Crystal; Space group; System; Theory; Remark; Result
amorphous Si93Al7 oxynitride with 24% N; -; -; an ML model of a learned potential; -; density 2.49 g/cm³
Sr2Si(100)/Ti2AlC(0001) interface; -; -; ML-r2SCAN+rVV10; this method failed a lab check; work of separation 1.81 J/m²
NaTmS2(10-14)/Bi2O2Te(103) heterojunction; -; -; ML-r2SCAN+rVV10 with HSE06 band edges; 4f levels left out; valence offset (film less substrate) -1.15 eV
Ba6SrCa2S9; P-3m1; -; ML-DFT-HSE06; -; electronic permittivity 4.36
Rh(001)/BeAl2O4(101) (olivine type); -; -; ML-r2SCAN+rVV10; this method failed a lab check; work of separation 1.67 J/m²
Li(110)/Ti-terminated PbTiO3(100) (tetragonal perovskite type); -; -; ML-r2SCAN+rVV10 with HSE06 band edges; -; electron barrier 0.17 eV
glassy SnO2-ZnO-ZrO2 (molar ratio 64:19:17); -; -; ML-r2SCAN+rVV10; a learned potential made the glass; formation energy -2.06 eV/atom
Ce4Zr4V7BO24; R3; -; ML-r2SCAN+U; -; bulk modulus 162 GPa
junction between InGaP (50% In) and Al0.6875Ga0.3125As0.25Sb0.75 on a (001) GaSb substrate; -; -; ML-HSE06 with spin–orbit coupling; this method failed a lab check; electron barrier from the first layer into the second 0.82 eV
Ir2In3; P-3m1; In and Ir on each other's sites, charge: 0; ML-DFT-r2SCAN; -; energy to exchange two nearby atoms 2.01 eV
La2Ni4PtAs3; #115; -; ML-DFT-HSE06; -; estimated band gap 0.00 eV
glassy Nb2O5-La2O3 (molar ratio 73:27); -; -; ML-r2SCAN+rVV10; a learned potential made the glass; formation energy -3.13 eV/atom
amorphous Zn47In34Ga19 oxide; -; -; ML-DFT-r2SCAN; a learned potential made the glass; static dielectric constant 13.9
ZrN(100)/antimonene monolayer junction; -; -; ML-r2SCAN+rVV10; -; unrelaxed work of separation 1.41 J/m²
Fm-3m Au(111) on I41/amd ScVO4(110); -; -; ML-r2SCAN+rVV10; this method failed a lab check; work of separation 0.47 J/m²
ScCu/β-Ga2O3(001) Schottky junction; -; -; ML-DFT-r2SCAN; -; interface energy -4.47 J/m²
Ti3CSb(011); #74; -; ML-DFT-r2SCAN; -; work function 4.13 eV
NbW15Re16(22-1); #5; -; ML-DFT-r2SCAN; -; surface energy 3.41 J/m2
Sc12Cu5Ga; #71; -; ML-DFT-r2SCAN; -; bulk modulus 75 GPa
LuY2Al3O9; #185; temperature: 300; ML-DFT-r2SCAN; -; mean lattice thermal conductivity with one isotope of each element at 300 K by the Boltzmann equation in r2SCAN 9.6 W/(m K)
glassy Se38Si22S17Ge12Sb11; -; -; an ML model of a learned potential; -; density 3.45 g/cm³
ZrIr3(110)/InGaAs2(112) [zincblende (110)] interface; -; -; ML-r2SCAN+rVV10; this method failed a lab check; work of separation 3.36 J/m²
Sn6SbTe3S2; C2/m; -; ML-r2SCAN+rVV10; -; plasma frequency 3.50 eV
Tl3Pb on top of a-ZrO2; -; -; ML-DFT-r2SCAN; "a learned potential made the glass; this method failed a lab check"; effective work function 3.93 eV